Read every value below as a machine-learned estimate of what the stated method would give, not as a calculation or measurement. Some random noise has been added.

Note that the ML-predicted HSE06 attachment energy (one extra neutral interstitial joining a neutral cluster, positive if bound) for a single CV defect in germanium with the Ti_i defect attached is about 4.3 eV.
Checked the ML-predicted HSE06 capture energy (drop in energy on adding one neutral interstitial to the neutral cluster) for the Cu interstitial held at the In4V complex in Si and got 1.62 eV.
For a single Be2NV defect in Si, the ML-predicted HSE06 full dissociation energy (cost of separating the cluster into a vacancy and individual dopants, all neutral) is 5.1 eV.
The short answer is that the ML-predicted HSE06 pairwise binding energy for an interstitial Sc atom paired with Ni at an interstitial site at nearest-neighbour distance in silicon (remark: all defects neutral) is 1.1 eV.
Q: What is the ML-predicted HSE06 interstitial trapping energy for an extra Fe atom between lattice sites added to the vacancy-dopant cluster Sn4V in Ge (remark: all defects neutral)? A: 1.84 eV.
For one Al atom in an interstitial position attached to the vacancy-centred Al4V cluster in silicon, ML-predicted HSE06 gives the interstitial trapping energy (energy before capture minus energy after, neutral charge states throughout) as 1.7 eV.
Within the ML-predicted HSE06 approximation, the pair binding energy (energy of the isolated neutral defects minus that of the neutral pair) for substitutional Zn on the Si site as a nearest neighbour of a single Sn atom replacing Si in SiGe, ordered as zinc blende (the real alloy is random) takes the value 0.2 eV.
System: Sn substituting for Si directly beside an interstitial Cu atom in silicon (remark: all defects neutral); functional: ML-predicted HSE06; binding energy: 0.04 eV.
The short answer is that the ML-predicted HSE06 neutral-state binding energy for the nearest-neighbour configuration of Na at an interstitial site and one W atom in place of a host Ge atom in germanium is 0.8 eV.
Checked the ML-predicted HSE06 pair binding energy (energy of the isolated neutral defects minus that of the neutral pair) for substitutional Zr on the Si site paired with Zn substituting for Si at nearest-neighbour distance in SiGe (F-43m) and got about 0.5 eV.
When substitutional Cd on the Ge site and the Ba-on-Si substitution in adjacent positions in the SiGe, ordered as zinc blende (the real alloy is random) lattice is treated with ML-predicted HSE06, the binding energy (separated minus paired, all defects neutral) is 1.9 eV.
Here the stepwise interstitial binding energy for the dopant-decorated vacancy P4V in Si after capturing the O interstitial (remark: all defects neutral) is given by ML-predicted HSE06 as -0.1 eV.
What does ML-predicted HSE06 give for the binding energy (cost of moving the two defects far apart, all species neutral) of Cd occupying one Ge site with C substituting for Ge as its nearest neighbour in SiGe? 0.5 eV.
The ML-predicted HSE06 prediction for the defect-pair binding energy (all species neutral, positive for attraction) of the Al_Ge substitutional defect and substitutional Ru on the Ge site side by side in Ge (Fd-3m) is 0.3 eV.
